{"formula": "orthorhombic Ba2AlCuSn3Pt", "sg": "Amm2", "xc": "ML-DFT-r2SCAN", "absorption of a small sphere in water (700 to 1350 nm) [μm²/μm³]": 6.95}
{"formula": "orthorhombic Sr3Mg3Fe8", "sg": "Immm", "xc": "ML-DFT-r2SCAN", "absorption of a small sphere in water (700 to 1350 nm) [μm²/μm³]": 6.06}
{"formula": "tetragonal Y2RhPd3Mg4", "sg": "P-4m2", "xc": "ML-DFT-r2SCAN", "absorption of a small sphere in water (700 to 1350 nm) [μm²/μm³]": 4.70}
{"formula": "orthorhombic Ir2AuAs", "sg": "Cmcm", "xc": "ML-DFT-r2SCAN", "absorption of a small sphere in water (700 to 1350 nm) [μm²/μm³]": 4.75}
{"formula": "monoclinic Ta5Mn", "sg": "C2/m", "xc": "ML-DFT-r2SCAN", "absorption of a small sphere in water (700 to 1350 nm) [μm²/μm³]": 4.81}
{"formula": "tetragonal Mg9Zn24InO2", "sg": "P4/mmm", "xc": "ML-DFT-r2SCAN", "absorption of a small sphere in water (700 to 1350 nm) [μm²/μm³]": 1.75}
{"formula": "RhOI", "sg": "I4/mmm", "xc": "ML-r2SCAN+rVV10", "absorption of a small sphere in water (700 to 1350 nm) [μm²/μm³]": 6.19}
{"formula": "tetragonal IRh4Zn8", "sg": "I4/mmm", "xc": "ML-DFT-r2SCAN", "absorption of a small sphere in water (700 to 1350 nm) [μm²/μm³]": 7.22}
{"formula": "Ta3Nb2InAu2Se14", "sg": "Cm", "xc": "ML-r2SCAN+rVV10", "absorption of a small sphere in water (700 to 1350 nm) [μm²/μm³]": 4.35}
{"formula": "orthorhombic Ti2NbN3", "sg": "Immm", "xc": "ML-DFT-r2SCAN", "absorption of a small sphere in water (700 to 1350 nm) [μm²/μm³]": 1.47}
{"formula": "cubic Y6Sn2CN", "sg": "Fm-3m", "xc": "ML-DFT-r2SCAN", "absorption of a small sphere in water (700 to 1350 nm) [μm²/μm³]": 7.02}
{"formula": "monoclinic PdCu3Mg", "sg": "C2/m", "xc": "ML-DFT-r2SCAN", "absorption of a small sphere in water (700 to 1350 nm) [μm²/μm³]": 2.73}
{"formula": "tetragonal SrHfTiIr2", "sg": "I-4m2", "xc": "ML-DFT-r2SCAN", "absorption of a small sphere in water (700 to 1350 nm) [μm²/μm³]": 6.84}
{"formula": "orthorhombic ZrNi5", "sg": "Imma", "xc": "ML-DFT-r2SCAN", "absorption of a small sphere in water (700 to 1350 nm) [μm²/μm³]": 3.51}
{"formula": "LaNiGa", "sg": "Imma", "xc": "ML-DFT-r2SCAN", "absorption of a small sphere in water (700 to 1350 nm) [μm²/μm³]": 4.80}
{"formula": "Sr2MgAg3Bi4", "sg": "P-4m2", "xc": "ML-r2SCAN+rVV10", "absorption of a small sphere in water (700 to 1350 nm) [μm²/μm³]": 7.99}
{"formula": "monoclinic CsNa2Si17", "sg": "C2/m", "xc": "ML-DFT-r2SCAN", "absorption of a small sphere in water (700 to 1350 nm) [μm²/μm³]": 9.0}
{"formula": "rhombohedral Ca8MgSe4", "sg": "R-3m", "xc": "ML-r2SCAN+rVV10", "absorption of a small sphere in water (700 to 1350 nm) [μm²/μm³]": 14.0}
{"formula": "orthorhombic Pd5IrGa2", "sg": "Pbam", "xc": "ML-DFT-r2SCAN", "absorption of a small sphere in water (700 to 1350 nm) [μm²/μm³]": 4.18}
{"formula": "trigonal CaTaTeS6", "sg": "P-31c", "xc": "ML-DFT-r2SCAN", "absorption of a small sphere in water (700 to 1350 nm) [μm²/μm³]": 3.75}
{"formula": "orthorhombic La6Sn5V", "sg": "Cmmm", "xc": "ML-DFT-r2SCAN", "absorption of a small sphere in water (700 to 1350 nm) [μm²/μm³]": 5.16}
{"formula": "Rh4B3", "sg": "Pnma", "xc": "ML-DFT-r2SCAN", "absorption of a small sphere in water (700 to 1350 nm) [μm²/μm³]": 4.82}
{"formula": "rhombohedral KHf2S4", "sg": "R-3m", "xc": "ML-DFT-r2SCAN", "absorption of a small sphere in water (700 to 1350 nm) [μm²/μm³]": 11.4}
{"formula": "MgHfPt6", "sg": "P4/mmm", "xc": "ML-DFT-r2SCAN", "absorption of a small sphere in water (700 to 1350 nm) [μm²/μm³]": 4.46}